Zn2VSrF8 (I-4, tetragonal)
functional: ML-r2SCAN
effective mass of electrons: 0.5 m_e

Cr2P2O7 (chromium(II) diphosphate) (C2/c, monoclinic)
functional: ML-PBEsol+U
remark: without LO-TO splitting
highest phonon wavenumber at q = 0 (without LO–TO splitting): 1203 1/cm

CuPd(110) coating on Si-ended lanthanum oxyorthosilicate (010) (X1 oxyorthosilicate type)
functional: ML-r2SCAN+rVV10 with HSE06 band edges
Schottky barrier Φ_n: 2.7 eV

Sc4BBr6 (Pbam)
functional: ML-r2SCAN+rVV10
predicted E_gap: 0.0 eV

Cd2KCl5 (P2_1/m, monoclinic)
functional: ML-r2SCAN+rVV10
remark: without LO-TO splitting
highest phonon wavenumber at q = 0 (without LO–TO splitting): 289 1/cm

BaSrCu2 (P-3m1)
functional: ML-r2SCAN
bare plasma frequency ω_pl: 3.1 eV

TiTa3N6 (Ia-3), (110) surface
functional: ML-r2SCAN
work function φ: 4.0 eV

Mg4Ta2O9 (P-3c1), O migration by the vacancy mechanism, charge: 2, path: the easiest
functional: ML-HSE06 on a learned potential's paths
diffusion energy barrier: 1.3 eV

amorphous B0.9Mg0.1O1.45/gallium nitride gate stack
functional: ML-r2SCAN with hybrid band edges
remark: a learned potential made the glass; this method failed a lab check
conduction band offset (barrier for electrons): 4.5 eV

AlSc2Sr6Ba3O3 (P4/mmm, tetragonal)
functional: ML-r2SCAN+rVV10
bare plasma frequency ω_pl: 1.6 eV

Ta2Cr3O8 (Cmce, orthorhombic)
functional: ML-HSE06
predicted E_gap: 2.3 eV

ML α-In2Se3 (tetrahedral indium down) in contact with zirconium nitride (100)
functional: ML-r2SCAN+rVV10 with HSE06 band edges
remark: this method failed a lab check
Schottky barrier Φ_n: 0.0 eV

Sr2NiMoO6 (strontium nickel molybdate) (Fm-3m, cubic), (2 1 1) surface, from the bulk band edges
functional: ML-HSE06
ionization potential (IP): 6.7 eV

chromium(110) coating on zinc fluoride (110) (rutile type)
functional: ML-r2SCAN+rVV10 with HSE06 band edges
Schottky barrier Φ_n: 1.5 eV

ordered Rb0.25Na0.75Li3SiO4(0 0 1) slab (I4/m, tetragonal)
functional: ML-r2SCAN
ionization potential (IP): 4.8 eV

W (Im-3m), dilute Si solute
functional: ML-r2SCAN
enthalpy of dissolution of the solute from its elemental form: 0.5 eV